Estimates for ideal, clean interfaces

When P4/mmm PdHg(101) on P-4m2 CdZnTe2(001) [zincblende (100)] is calculated with ML-estimated r2SCAN+rVV10 (remark: this method failed a lab check: work of separation), the W$_{sep}$ is 0.8 J/m^2.

We ran ML-estimated r2SCAN+rVV10 on Y$_5$Si$_3$(0001) on top of Na$_2$Te(111) (remark: this method failed a lab check: work of separation) and found that its W$_{sep}$ is 0.93 J/m^2.

When Pnma Co2Si(001) on P63/mmc Zn(10-10) is calculated with ML-estimated r2SCAN+rVV10, the W$_{sep}$ is 2.77 J/m^2.

When BeSe(111)A on top of PtS(100) is calculated with ML-estimated r2SCAN+rVV10, the W$_{sep}$ is 1.45 J/m^2.

We ran ML-estimated r2SCAN+rVV10 on Li$_3$Sb(110) on top of ilmenite-type CaSnO$_3$(10$\bar{1}$4) and found that its W$_{sep}$ is 1.33 J/m^2.

We ran ML-estimated r2SCAN+rVV10 on P4/nmm TaMoN(001) on R-3m RbLaSe2(10-14) (remark: this method failed a lab check: work of separation) and found that its W$_{sep}$ is 0.86 J/m^2.

When Hf$_3$Te$_2$(001) on top of AcH$_2$(110) is calculated with ML-estimated r2SCAN+rVV10, the W$_{sep}$ is 0.86 J/m^2.

When Co$_2$Si(101) on top of hexagonal Co(0001) is calculated with ML-estimated r2SCAN+rVV10, the W$_{sep}$ is 4.51 J/m^2.

When Mg(0001) on top of 4H SiC(0001)A is calculated with ML-estimated r2SCAN+rVV10 (remark: this method failed a lab check: work of separation), the W$_{sep}$ is 2.9 J/m^2.

We ran ML-estimated r2SCAN+rVV10 on GdGaO$_3$(100) on top of CeO$_2$(110) and found that its W$_{sep}$ is 1.89 J/m^2.

We ran ML-estimated r2SCAN+rVV10 on BiAlO$_3$(11$\bar{2}$0) on top of rhombohedral LaAlO$_3$(10$\bar{1}$4) and found that its W$_{sep}$ is 3.67 J/m^2.

When P63/mmc Mg(0001) on P-43m Cu3TaSe4(110) is calculated with ML-estimated r2SCAN+rVV10 (remark: this method failed a lab check: work of separation), the W$_{sep}$ is 0.76 J/m^2.

When Pt$_2$Si$_3$(0001) on top of BaF$_2$(111) is calculated with ML-estimated r2SCAN+rVV10 (remark: this method failed a lab check: work of separation), the W$_{sep}$ is 0.73 J/m^2.

We ran ML-estimated r2SCAN+rVV10 on Nb$_3$B$_4$(001) on top of Mg$_2$Sn(110) (remark: this method failed a lab check: work of separation) and found that its W$_{sep}$ is 2.39 J/m^2.

We ran ML-estimated r2SCAN+rVV10 on Pmmn Cu3Ge(001) on I4/m CsAgO(100) (remark: this method failed a lab check: work of separation) and found that its W$_{sep}$ is 0.53 J/m^2.

When LaCuO$_3$(10$\bar{1}$4) on top of YNiSb(110) is calculated with ML-estimated r2SCAN+rVV10 (remark: this method failed a lab check: work of separation), the W$_{sep}$ is 3.17 J/m^2.

We ran ML-estimated r2SCAN+rVV10 on Ho(10$\bar{1}$0) on top of V$_2$B$_3$(111) and found that its W$_{sep}$ is 3.82 J/m^2.

We ran ML-estimated r2SCAN+rVV10 on ZrC(100) on top of Nb$_2$AlC(10$\bar{1}$0) and found that its W$_{sep}$ is 1.72 J/m^2.

When Fm-3m Co2MnSi(111) on P-3m1 Sm2O2S(0001) is calculated with ML-estimated r2SCAN+rVV10 (remark: this method failed a lab check: work of separation), the W$_{sep}$ is 2.54 J/m^2.

When MnPd(001) on top of NbIr$_3$(111) is calculated with ML-estimated r2SCAN+rVV10, the W$_{sep}$ is 4.49 J/m^2.

When Pm-3m NdZn(111) on Fm-3m HfO2(110) is calculated with ML-estimated r2SCAN+rVV10 (remark: this method failed a lab check: work of separation), the W$_{sep}$ is 1.59 J/m^2.

When PaAs(100) on top of monoclinic MoO$_2$(010) is calculated with ML-estimated r2SCAN+rVV10, the W$_{sep}$ is 2.23 J/m^2.

We ran ML-estimated r2SCAN+rVV10 on Ca$_2$Al$_2$O$_5$(010) on top of KI(100) and found that its W$_{sep}$ is 0.55 J/m^2.

When GaAs(100) on top of LiBr(110) is calculated with ML-estimated r2SCAN+rVV10, the W$_{sep}$ is 0.35 J/m^2.